Neural-network predictions for materials that may not exist (not first-principles results):

When the (111) facet of Cs2AgSbBr6 (space group #225) (from the bulk band edges) is calculated with ML-HSE06, the ionization energy is 5.25 eV.
We ran ML-HSE06 on the (102) surface of In2SnTe (space group I-42d) (from the bulk band edges) and found that its ionization energy is 4.76 eV.
When the (101) facet of Zn3Cd3Te4S2 (space group #81) (from the bulk band edges) is calculated with ML-r2SCAN+rVV10, the ionization energy is 5.64 eV.
When the (107) surface of CsCl2F (space group P4/mmm) (from the bulk band edges) is calculated with ML-r2SCAN+U+rVV10, the ionization energy is 6.52 eV.
When the (110) facet of Cu8Si8GeSb8S7 (space group #12) (from the bulk band edges) is calculated with ML-HSE06, the ionization energy is 4.93 eV.
When the (31-1) surface of Sr2Mn2WO8 (space group C2/m) (from the bulk band edges) is calculated with ML-r2SCAN+U, the ionization energy is 5.45 eV.
When the (21-30) facet of NaGeSbTe3 (space group #156) (from the bulk band edges) is calculated with ML-HSE06, the ionization energy is 4.81 eV.
When the (100) facet of CdGa2Se3 (space group #12) (from the bulk band edges) is calculated with ML-HSE06, the ionization energy is 5.71 eV.
When the (10-14) facet of HfH2Te (space group #166) (from the bulk band edges) is calculated with ML-r2SCAN+rVV10, the ionization energy is 4.64 eV.
When the (001) facet of barite-type RaSO4 (from the bulk band edges) is calculated with ML-r2SCAN, the ionization energy is 7.13 eV.
We ran ML-r2SCAN on the (011) facet of CdCuScO3 (space group #63) (from the bulk band edges) and found that its ionization energy is 5.01 eV.
When the (110) facet of Cs4ON10 (space group #5) (from the bulk band edges) is calculated with ML-HSE06, the ionization energy is 4.27 eV.
We ran ML-r2SCAN+U on the (011) facet of RaCo3O6 (space group #74) (from the bulk band edges) and found that its ionization energy is 4.63 eV.
When the (01-12) surface of Mg2Ti7O16 (space group R-3) (from the bulk band edges) is calculated with ML-r2SCAN, the ionization energy is 7.41 eV.
When the (20-1) facet of Ca2(OH)3Cl (space group #11) (from the bulk band edges) is calculated with ML-HSE06, the ionization energy is 7.15 eV.
We ran ML-HSE06 on the (112) surface of MgAu2S2 (space group I41/a) (from the bulk band edges) and found that its ionization energy is 6.37 eV.
We ran ML-r2SCAN on the (010) facet of Zn2GaVN4 (space group #61) (from the bulk band edges) and found that its ionization energy is 5.61 eV.
When the (111) facet of Ba4ZrN4 (space group #2) (from the bulk band edges) is calculated with ML-r2SCAN, the ionization energy is 1.72 eV.
When the (10-11) facet of La2SrGeO6 (space group #148) (from the bulk band edges) is calculated with ML-r2SCAN, the ionization energy is 3.88 eV.
When the (10-3) facet of ordered Ga0.5Al1.5Te3 (space group #1) (from the bulk band edges) is calculated with ML-r2SCAN, the ionization energy is 5.51 eV.
We ran ML-HSE06 on the (40-3) facet of ordered Na1.5Li0.5NpS3 (space group #12) (from the bulk band edges) and found that its ionization energy is 5.69 eV.
We ran ML-HSE06 on the (001) facet of CaVO4 (space group #88) (from the bulk band edges) and found that its ionization energy is 8.26 eV.
We ran ML-HSE06 on the (10-11) surface of Zr2N2Se (space group P63/mmc) (from the bulk band edges) and found that its ionization energy is 4.62 eV.
When the (010) facet of Al2GaSb3Te6As4 (space group #9) (from the bulk band edges) is calculated with ML-HSE06, the ionization energy is 5.10 eV.
When the (10-10) facet of CsSb (space group #186) (from the bulk band edges) is calculated with ML-HSE06, the ionization energy is 2.27 eV.
When the (01-12) facet of K3Ru2O6 (space group #146) (from the bulk band edges) is calculated with ML-r2SCAN, the ionization energy is 3.02 eV.
We ran ML-r2SCAN+rVV10 on the (100) facet of ordered ZnTe0.25S0.75 (space group #215) (from the bulk band edges) and found that its ionization energy is 5.48 eV.
We ran ML-HSE06 on the (100) facet of YLuO3 (space group #62) (from the bulk band edges) and found that its ionization energy is 6.50 eV.
We ran ML-HSE06 on the (01-1) facet of Be8Cd8Ge16BiP31 (space group #1) (from the bulk band edges) and found that its ionization energy is 5.37 eV.
We ran ML-r2SCAN on the (103) facet of chalcopyrite BeSiP2 (from the bulk band edges) and found that its ionization energy is 5.80 eV.
When the (001) surface of Li2CdSnTe4 (space group I-42m) (from the bulk band edges) is calculated with ML-r2SCAN+rVV10, the ionization energy is 4.84 eV.
We ran ML-r2SCAN+U+rVV10 on the (101) surface of Cs3CoCl5 (space group I4/mcm) (from the bulk band edges) and found that its ionization energy is 6.78 eV.